Estimates, from a fitted model

compound | ML-estimated volume per atom [Å³]
Ce12Ba3Cd3W6Mo2: 28.2
NbNa7S6: 22.7
RbBa4SbO8: 18.10
SrAg9Ge4: 18.52
AgTe4Zn: 28.7
Ba4Cl0.04O0.96Br6: 33.1
KTi4: 24.5
KInFeC6N6: 19.13
NaNdN4O12: 12.90
Zn2PH3O6: 10.24
RbMn2HF8: 13.51
Ba2Ge(OF)2: 18.98
Dy0.4Cr0.6AsTe: 22.4
LiSr4(GaN2)3: 14.95
K2Cu3H8C8O16: 11.69
Rb3SiTe3: 40.3
RbAl2P2H8O12F: 10.13
K3P2N2O6F7: 14.72
K5Rb2HoF10: 19.64
NaTl4W2Cl11O5: 24.1
KFeSi2O6: 13.14
Ba2SrMoC4: 22.1
Li3FeB2O6: 9.47
Zn0.75S0.7Al0.3P0.25: 19.91
CsCoI4: 42.2
In1.96V0.04O3: 12.81
K5Nd4Si4O16F: 14.55
La3FeO6: 15.41
SmC3As3INO13: 17.03
Sn2AsH5C6ZrO7 [P-1]: 13.21
Cd3GeP8: 21.6
Ni2SbS3: 16.95